Task: estimate the ML-r²SCAN with hybrid band edges result for a film of a-Nb0.9In0.1O2.4 on InGaSb2 (remark: a learned potential made the glass; this method failed a lab check).
Answer: conduction-edge offset (barrier for electrons) 1.5 eV

Task: estimate the ML-r²SCAN with hybrid band edges result for a film of a-Hf0.8Zn0.2O1.8 on 4H-SiC (remark: a learned potential made the glass; this method failed a lab check).
Answer: conduction-edge offset (barrier for electrons) 0.6 eV

Task: estimate the ML-r²SCAN with hybrid band edges result for a film of a-SiO1.71N0.19 on Ge (remark: a learned potential made the glass; this method failed a lab check).
Answer: conduction-edge offset (barrier for electrons) 4.2 eV

Q: What does ML-r²SCAN with hybrid band edges give for amorphous Y2O3 on monolayer WS2 (remark: a learned potential made the glass; this method failed a lab check)?
A: The conduction-edge offset (barrier for electrons) is 3.1 eV.

Task: estimate the ML-r²SCAN with hybrid band edges result for a film of a-Al0.8Hf0.2Te1.6 on GaN (remark: a learned potential made the glass; this method failed a lab check).
Answer: conduction-edge offset (barrier for electrons) 1.3 eV

Q: What does ML-r²SCAN with hybrid band edges give for a film of a-Ti0.5Zr0.5Te1.45N0.36 on GaN (remark: a learned potential made the glass; this method failed a lab check)?
A: The conduction-edge offset (barrier for electrons) is 0.7 eV.

Task: estimate the ML-r²SCAN with hybrid band edges result for amorphous Mg0.9Ru0.1O1.1 on InGaAs2 (remark: a learned potential made the glass; this method failed a lab check).
Answer: conduction-edge offset (barrier for electrons) 2.2 eV

Q: What does ML-r²SCAN with hybrid band edges give for amorphous Sm0.6Al0.4O1.09N0.27 on SiGe3 (remark: a learned potential made the glass; this method failed a lab check; 4f levels left out)?
A: The conduction-edge offset (barrier for electrons) is 2.0 eV.

Q: What does ML-r²SCAN with hybrid band edges give for a film of a-La0.7P0.3O1.8 on Ge (remark: a learned potential made the glass; this method failed a lab check)?
A: The conduction-edge offset (barrier for electrons) is 3.5 eV.

Task: estimate the ML-r²SCAN with hybrid band edges result for amorphous Ti0.8Al0.2O1.9 on Ga2AsP (remark: a learned potential made the glass; this method failed a lab check).
Answer: conduction-edge offset (barrier for electrons) 0.3 eV

Q: What does ML-r²SCAN with hybrid band edges give for a film of a-GeO2 on Ge7Sn (remark: a learned potential made the glass; this method failed a lab check)?
A: The conduction-edge offset (barrier for electrons) is 1.7 eV.

Q: What does ML-r²SCAN with hybrid band edges give for amorphous La0.7Zn0.3O1.16N0.13 on 3C-SiC (remark: a learned potential made the glass; this method failed a lab check)?
A: The conduction-edge offset (barrier for electrons) is 1.9 eV.

Task: estimate the ML-r²SCAN with hybrid band edges result for a film of a-Hf0.8Nd0.2O1.63N0.18 on GaN (remark: a learned potential made the glass; this method failed a lab check; 4f levels left out).
Answer: conduction-edge offset (barrier for electrons) 1.6 eV

Q: What does ML-r²SCAN with hybrid band edges give for a film of a-Mg0.6Al0.4O1.2 on MoTe2 monolayer (remark: a learned potential made the glass; this method failed a lab check)?
A: The conduction-edge offset (barrier for electrons) is 2.3 eV.

Task: estimate the ML-r²SCAN with hybrid band edges result for amorphous Y0.6Ta0.4O1.9 on Si3Ge (remark: a learned potential made the glass; this method failed a lab check).
Answer: conduction-edge offset (barrier for electrons) 1.6 eV

Q: What does ML-r²SCAN with hybrid band edges give for a film of a-Y0.7Ge0.3O1.65 on MoSe2 monolayer (remark: a learned potential made the glass; this method failed a lab check)?
A: The conduction-edge offset (barrier for electrons) is 2.3 eV.

Task: estimate the ML-r²SCAN with hybrid band edges result for a film of a-Tb2O3 on Ge (remark: a learned potential made the glass; this method failed a lab check; 4f levels left out).
Answer: conduction-edge offset (barrier for electrons) 2.4 eV

Q: What does ML-r²SCAN with hybrid band edges give for amorphous Mg0.6Nb0.4O1.16P0.29 on GaN (remark: a learned potential made the glass; this method failed a lab check)?
A: The conduction-edge offset (barrier for electrons) is 1.3 eV.

Task: estimate the ML-r²SCAN with hybrid band edges result for amorphous Al0.7Y0.3O1.09N0.27 on monolayer WS2 (remark: a learned potential made the glass; this method failed a lab check).
Answer: conduction-edge offset (barrier for electrons) 2.3 eV

Task: estimate the ML-r²SCAN with hybrid band edges result for amorphous Y0.6Ga0.4O1.5 on InAs (remark: a learned potential made the glass; this method failed a lab check).
Answer: conduction-edge offset (barrier for electrons) 2.6 eV

Task: estimate the ML-r²SCAN with hybrid band edges result for amorphous Ta1O1.82N0.45 on Si (remark: a learned potential made the glass; this method failed a lab check).
Answer: conduction-edge offset (barrier for electrons) 0.3 eV

Task: estimate the ML-r²SCAN with hybrid band edges result for a film of a-HoTaO4 on 4H-SiC (remark: a learned potential made the glass; this method failed a lab check; 4f levels left out).
Answer: conduction-edge offset (barrier for electrons) 0.3 eV

Task: estimate the ML-r²SCAN with hybrid band edges result for amorphous Ta0.9Sr0.1O2.35 on 4H-SiC (remark: a learned potential made the glass; this method failed a lab check).
Answer: conduction-edge offset (barrier for electrons) 0.3 eV

Task: estimate the ML-r²SCAN with hybrid band edges result for a film of a-Hf0.8Ba0.2O1.8 on GaN (remark: a learned potential made the glass; this method failed a lab check).
Answer: conduction-edge offset (barrier for electrons) 2.0 eV

Q: What does ML-r²SCAN with hybrid band edges give for a film of a-Ta0.8P0.2O1.7 on 4H-SiC (remark: a learned potential made the glass; this method failed a lab check)?
A: The conduction-edge offset (barrier for electrons) is 0.5 eV.

Task: estimate the ML-r²SCAN with hybrid band edges result for amorphous Sb0.8Zr0.2O2.4 on SiGe3 (remark: a learned potential made the glass; this method failed a lab check).
Answer: conduction-edge offset (barrier for electrons) 0.0 eV

Q: What does ML-r²SCAN with hybrid band edges give for a film of a-Er0.5Si0.5N1.17 on InP (remark: a learned potential made the glass; this method failed a lab check; 4f levels left out)?
A: The conduction-edge offset (barrier for electrons) is 1.8 eV.

Task: estimate the ML-r²SCAN with hybrid band edges result for amorphous Sr0.5Ta0.5O1.07N0.46 on monolayer WSe2 (remark: a learned potential made the glass; this method failed a lab check).
Answer: conduction-edge offset (barrier for electrons) 2.1 eV

Q: What does ML-r²SCAN with hybrid band edges give for a film of a-Be0.7Y0.3O1.15 on MoTe2 monolayer (remark: a learned potential made the glass; this method failed a lab check)?
A: The conduction-edge offset (barrier for electrons) is 3.1 eV.

Task: estimate the ML-r²SCAN with hybrid band edges result for amorphous Al2Ba2O5 on 4H-SiC (remark: a learned potential made the glass; this method failed a lab check).
Answer: conduction-edge offset (barrier for electrons) 0.7 eV

Task: estimate the ML-r²SCAN with hybrid band edges result for a film of a-P2O5 on InAs (remark: a learned potential made the glass; this method failed a lab check).
Answer: conduction-edge offset (barrier for electrons) 5.1 eV

Q: What does ML-r²SCAN with hybrid band edges give for a film of a-Eu0.9Ta0.1O1.37N0.15 on GaN (remark: a learned potential made the glass; this method failed a lab check)?
A: The conduction-edge offset (barrier for electrons) is 1.3 eV.